La2PaCu2AgO8 (space group R32) was studied in ML-r2SCAN shifted to the HSE06 gap, where its efficiency of an ideal solar cell 0.5 μm thick by direct absorption equals 2 %.